# Approximate values from a learned model for possibly hypothetical materials

tetragonal La2Ti2GeTeO8 [No. 127] by ML-r2SCAN => hole effective mass 1.3 m_e
Co/O-terminated diamond(100) contact by ML-r2SCAN => interface energy -0.1 J m-2
orthorhombic Cs2AgNbTe4 [No. 70] by ML-r2SCAN => electronic part of the relative permittivity at the r²SCAN level 5.4
orthorhombic TlSn2O5 [No. 59] by ML-r2SCAN+rVV10 => CBM effective mass 0.5 m_e
ErS/β-Ga2O3(001) contact by ML-r2SCAN => interface energy -2.8 J m-2
In(101) on MgAl2O4(001) (spinel structure) by ML-r2SCAN+rVV10 (remark: this method failed a lab check) => W_sep 0.4 J m-2
VNi2Ga on ZnO(10-10) by ML-r2SCAN with HSE06 band edges (remark: this method failed a lab check) => φ_Bn -0.2 eV
Ba2Ni3Co2 [Aea2] by ML-PBEsol => modulus of rigidity 21 GPa
melt-quenched amorphous Te0.57Ge0.17As0.16Y0.1 by ML-r2SCAN+D3 (remark: a learned potential made the glass) => formation energy per atom (ΔE_f) -0.1 eV/atom
melt-quenched amorphous Si0.47La0.35Al0.18Ox by ML-HSE06 (remark: a learned potential made the glass) => estimated E_g including tail states 5.7 eV
Cr3Ge on InAlP2(001) by ML-r2SCAN => interface energy 1.4 J m-2
monoclinic Cu2CdSeTeS3 [No. 8], (1 1 1) surface by ML-r2SCAN+rVV10 => surface energy σ 0.4 J m-2
orthorhombic La5S4As [No. 71], (1 0 3) surface by ML-r2SCAN+rVV10 => work function 2.3 eV
monoclinic FeGa2Al [No. 14], (0 1 0) surface by ML-r2SCAN => ionization potential 4.6 eV
Zr3Ir/InAlAs2(001) contact by ML-r2SCAN => interface energy -0.3 J m-2
Ti2V2SiC3 [P63/mmc] by ML-r2SCAN => ΔH_f -0.8 eV/atom
melt-quenched amorphous Te0.69As0.31 by ML-r2SCAN+D3 (remark: a learned potential made the glass) => formation energy per atom (ΔE_f) 0.1 eV/atom
C15 SrIr2, (3 3 1) surface by ML-r2SCAN => work function 3.0 eV
Al3Sc(111) in contact with NbSi2(11−21) by ML-r2SCAN+rVV10 (remark: this method failed a lab check) => W_sep 2.7 J m-2
trigonal AgPb2Zn2GaW2O12 [No. 156] by ML-r2SCAN+U => CBM effective mass 1.5 m_e
orthorhombic La6Ga5Al [No. 71] by ML-r2SCAN => estimated band gap E_g 0.0 eV
cubic Ca3Pt4Ga4 [No. 217] by ML-r2SCAN => modulus of rigidity 31 GPa
tetragonal Ba2ZrSe4 [No. 138], (5 0 2) surface by ML-r2SCAN+rVV10 => surface energy σ 0.5 J m-2
La2NiIn10 [Pnnm], In migration by the vacancy mechanism, path: the easiest by ML-r2SCAN on a learned potential's paths => migration barrier E_m 0.3 eV
melt-quenched amorphous Ge0.56Sb0.33S0.11 by ML-r2SCAN with HSE06's shift (remark: a learned potential made the glass; this method failed a lab check) => estimated band gap energy by the Tauc method 0.3 eV
tetragonal barium monoxide [No. 129], O(i) center, at the allowed chemical potentials that minimize its formation energy by ML-r2SCAN+rVV10 with HSE06 band edges (remark: further charges may be stable) => midgap formation energy 0.7 eV
RuS2(100) (Pa-3)/SrTiO3(100) (Pm-3m) by ML-r2SCAN+rVV10 with HSE06 band edges => valence band offset (RuS2 relative to SrTiO3) 0.5 eV
film of Sb2Te3(0001) (R-3m) on V6Si5(010) (Ibam), coincidence cell 2 by ML-r2SCAN+rVV10 (remark: this method failed a lab check) => W_sep 1.3 J m-2
orthorhombic Ba3SiBr2 [No. 71] by ML-r2SCAN => ΔH_f -1.5 eV/atom
Au(001) in contact with Ca-ended CaSnO3(010) by ML-r2SCAN+rVV10 with HSE06 band edges => φ_Bn 1.5 eV
orthorhombic hafnium dioxide [No. 61], H(i) center by ML-r2SCAN with HSE06 band edges (remark: further charges may be stable) => (1+/0) defect level above the top of the valence band 4.3 eV
orthorhombic Er2ZnO4 [No. 62] by ML-r2SCAN (remark: without LO-TO splitting) => highest-frequency Γ mode without LO–TO splitting 705 cm⁻¹